Rough figures, taken from calculations and perturbed at random.

We consider the complex formed by Al on the Ga site and Ca on the Ga site in beta-gallium sesquioxide (C2/m, #12), for which the approximate DFT-HSE06 pairing energy (neutral pair from neutral constituents, positive if bound) is about 0.1 eV.
Turning to Sb substituting for As at the Al₀.₅Ga₀.₅As/GaAs(001) heterointerface (sheet concentration of 1.56×10¹⁴ atoms/cm²), the approximate DFT-HSE06 bulk-to-interface segregation energy ΔE_seg (GaAs bulk reference) amounts to about 0.1 eV.
We consider monolayer WS2 on Ta2Se, for which the approximate r2SCAN+rVV10 W_ad (unrelaxed) is 0.35 J/m².
For diffusion of the Al_Ir-Va_Ir complex in fcc iridium (Fm3̄m, #225), the vacancy–solute binding energy (positive values indicate attraction) expected from approximate DFT-r2SCAN is about -0.01 eV.
Note on a (101̄5) GB in Ru with C occupying interstitial sites 1 and 2 and O substituting for Ru at the compressed site: segregation energy normalized by the number of defects with approximate r2SCAN (Ansatz, on a learned potential's structure, mesh ang: 32) is -1.65 eV.
Applied to monolayer MoO₃ stacked on monolayer Bi₂Te₃ (remark: unreliable, as it has next to no gap; this method failed a lab check: barrier for holes), approximate r2SCAN+rVV10 with HSE06 band edges gives the E_v(Bi₂Te₃) - E_v(MoO₃) as 3.10 eV.
In the approximate r2SCAN+rVV10 description of monolayer WS2 on Ru(11-20), the W_ad (unrelaxed) is about 1.99 J/m².
The value we adopt for the approximate r2SCAN+rVV10 with HSE06 band edges E_v(SrZrN₂) - E_v(InSe) of rhombohedral SrZrN₂(101̄4) on top of rhombohedral InSe(0001) is about 1.29 eV.
Density functional theory with approximate HSE06 + spin-orbit coupling puts the change in electron barrier height (ΔΦ_B,n) for P in a void of the film (site 3, with 2 Ti, 2 Ge and 2 Si as neighbours) at a contact of amorphous Ti0.50(Si,Ge)0.50 on Si0.5Ge0.5, sample 17 at about 0.1 eV.
Here the E_v(Mg₃Sb₂) - E_v(BN) for trigonal Mg₃Sb₂(101̄1) on top of hexagonal BN(0001) is given by approximate r2SCAN+rVV10 with HSE06 band edges as 3.56 eV.
What does approximate DFT-r2SCAN give for the upper limit of the migration energy for three-dimensional diffusion of Ca hopping between interstitial positions in rutile germanium(IV) oxide (P4₂/mnm, #136, +2 charge state)? 1.37 eV.
This section concerns the complex formed by a vacant La site and H at an interstitial site in hexagonal lanthanum sesquioxide, whose pairing energy (E_F at the CBM, positive if bound) in approximate DFT-HSE06 is about 0.0 eV.
